Compound & Method & Specific interfacial energy [J m⁻²] \\
\hline
interface between Nb$_{3}$Pb and BAs (110) & ML-r²SCAN & 0.68 \\
PtPb4 on GaN(000-1) & ML-r²SCAN & 1.54 \\
interface between W$_{5}$Si$_{3}$ and diamond (111) & ML-r²SCAN & 3.46 \\
Pt3Ga on ZnTe(110) & ML-r²SCAN & 0.77 \\